Neural-network predictions for known or invented materials (not simulated directly)

When the In$_x$Ga$_{1-x}$As (x = 0.125)–In$_x$Ga$_{1-x}$P (x = 0.75) heterointerface on a (001) GaAs$_{0.875}$P$_{0.125}$ substrate is calculated with ML-HSE06+SOC (remark: this method failed a lab check), the conduction band offset (second layer relative to the first layer) is 0.08 eV.
We ran ML-HSE06+SOC on the Hg$_x$Zn$_{1-x}$S (x = 0.25)–Zn$_x$Cd$_{1-x}$Se (x = 0.75) heterointerface on a (001) GaAs substrate (remark: this method failed a lab check) and found that its conduction band offset (second layer relative to the first layer) is 0.22 eV.
When In0.3125Ga0.6875As/Al0.3125Ga0.6875As on GaAs(001) is calculated with ML-HSE06+SOC (remark: this method failed a lab check), the conduction band offset (second layer relative to the first layer) is 0.54 eV.
When the CdTe–Cd$_x$Mg$_{1-x}$Te (x = 0.8125) heterointerface on a (001) MgS$_{0.0625}$Te$_{0.9375}$ substrate is calculated with ML-HSE06+SOC (remark: this method failed a lab check), the conduction band offset (second layer relative to the first layer) is 0.16 eV.
We ran ML-HSE06+SOC on Ge/Si0.3125Ge0.65625Sn0.03125 on GaAs(110) (remark: this method failed a lab check) and found that its conduction band offset (second layer relative to the first layer) is -0.02 eV.
We ran ML-HSE06+SOC on MgS0.9375Se0.0625/In0.9375Ga0.0625As0.8125P0.1875 on ZnSe(001) (remark: this method failed a lab check) and found that its conduction band offset (second layer relative to the first layer) is -1.11 eV.
We ran ML-HSE06+SOC on the In$_{0.5}$Ga$_{0.5}$As$_{0.9375}$Sb$_{0.0625}$–Si$_{0.0625}$Ge$_{0.84375}$Sn$_{0.09375}$ heterointerface on a (110) GaAs substrate (remark: this method failed a lab check) and found that its conduction band offset (second layer relative to the first layer) is 0.17 eV.
We ran ML-HSE06+SOC on the AlAs$_{1-x}$P$_x$ (x = 0.0625)–In$_{0.0625}$Al$_{0.9375}$P$_{0.6875}$Sb$_{0.3125}$ heterointerface on a (001) GaAs substrate (remark: this method failed a lab check) and found that its conduction band offset (second layer relative to the first layer) is -0.10 eV.
When the Ge$_{1-x}$Sn$_x$ (x = 0.0625)–AlAs heterointerface on a (001) In$_{0.875}$Al$_{0.125}$P substrate is calculated with ML-HSE06+SOC (remark: this method failed a lab check), the conduction band offset (second layer relative to the first layer) is 0.31 eV.
When the GaAs$_{1-x}$P$_x$ (x = 0.1875)–Zn$_x$Mg$_{1-x}$S (x = 0.1875) heterointerface on a (001) Al$_{0.125}$Ga$_{0.875}$As substrate is calculated with ML-HSE06+SOC (remark: this method failed a lab check), the conduction band offset (second layer relative to the first layer) is 0.33 eV.
We ran ML-HSE06+SOC on the In$_x$Ga$_{1-x}$Sb (x = 0.625)–Al$_{0.9375}$Ga$_{0.0625}$As$_{0.25}$Sb$_{0.75}$ heterointerface on a (110) InAs substrate (remark: this method failed a lab check) and found that its conduction band offset (second layer relative to the first layer) is 0.48 eV.
When the InAs$_{1-x}$P$_x$ (x = 0.375)–InAs heterointerface on a (110) InAs substrate is calculated with ML-HSE06+SOC (remark: this method failed a lab check), the conduction band offset (second layer relative to the first layer) is -0.11 eV.
We ran ML-HSE06+SOC on the GaAs$_{1-x}$Sb$_x$ (x = 0.6875)–In$_{0.125}$Al$_{0.8125}$Ga$_{0.0625}$As$_{0.375}$P$_{0.625}$ heterointerface on a (001) GaP substrate (remark: this method failed a lab check) and found that its conduction band offset (second layer relative to the first layer) is -0.13 eV.
When the Si$_{1-x}$Ge$_x$ (x = 0.4375)–Si$_{1-x}$Ge$_x$ (x = 0.6875) heterointerface on a (001) Si$_{0.375}$Ge$_{0.625}$ substrate is calculated with ML-HSE06+SOC (remark: this method failed a lab check), the conduction band offset (second layer relative to the first layer) is 0.24 eV.
When the GaSb–In$_{0.1875}$Al$_{0.3125}$Ga$_{0.5}$As heterointerface on a (001) GaSb substrate is calculated with ML-HSE06+SOC (remark: this method failed a lab check), the conduction band offset (second layer relative to the first layer) is -0.46 eV.
When the Al$_{0.5}$Ga$_{0.5}$As$_{0.0625}$Sb$_{0.9375}$–InAs heterointerface on a (001) GaAs substrate is calculated with ML-HSE06+SOC (remark: this method failed a lab check), the conduction band offset (second layer relative to the first layer) is -0.67 eV.
When In0.1875Al0.8125Sb/CdS0.1875Se0.8125 on InAs(110) is calculated with ML-HSE06+SOC (remark: this method failed a lab check), the conduction band offset (second layer relative to the first layer) is -1.15 eV.
We ran ML-HSE06+SOC on the InAs–In$_x$Ga$_{1-x}$As (x = 0.3125) heterointerface on a (110) InP substrate (remark: this method failed a lab check) and found that its conduction band offset (second layer relative to the first layer) is 0.04 eV.
We ran ML-HSE06+SOC on In0.125Ga0.875N/Al0.75Ga0.25N on GaN(10−10) (remark: this method failed a lab check) and found that its conduction band offset (second layer relative to the first layer) is 1.09 eV.
We ran ML-HSE06+SOC on the Al$_{0.3125}$Ga$_{0.6875}$P$_{0.6875}$Sb$_{0.3125}$–GaAs$_{1-x}$P$_x$ (x = 0.5) heterointerface on a (110) GaAs$_{0.6875}$Sb$_{0.3125}$ substrate (remark: this method failed a lab check) and found that its conduction band offset (second layer relative to the first layer) is -0.36 eV.
When the In$_{0.1875}$Al$_{0.8125}$As$_{0.4375}$Sb$_{0.5625}$–In$_{0.125}$Al$_{0.8125}$Ga$_{0.0625}$P heterointerface on a (001) GaAs substrate is calculated with ML-HSE06+SOC (remark: this method failed a lab check), the conduction band offset (second layer relative to the first layer) is -0.18 eV.
We ran ML-HSE06+SOC on the In$_x$Al$_{1-x}$As (x = 0.75)–In$_{0.1875}$Al$_{0.75}$Ga$_{0.0625}$As$_{0.4375}$Sb$_{0.5625}$ heterointerface on a (001) InP substrate (remark: this method failed a lab check) and found that its conduction band offset (second layer relative to the first layer) is 0.82 eV.
When the In$_x$Ga$_{1-x}$As (x = 0.1875)–In$_{0.875}$Al$_{0.125}$As$_{0.9375}$P$_{0.0625}$ heterointerface on a (001) In$_{0.25}$Al$_{0.75}$As substrate is calculated with ML-HSE06+SOC (remark: this method failed a lab check), the conduction band offset (second layer relative to the first layer) is -0.13 eV.
When the GaAs$_{1-x}$Sb$_x$ (x = 0.25)–ZnS$_{1-x}$Se$_x$ (x = 0.5625) heterointerface on a (001) Ge substrate is calculated with ML-HSE06+SOC (remark: this method failed a lab check), the conduction band offset (second layer relative to the first layer) is 0.10 eV.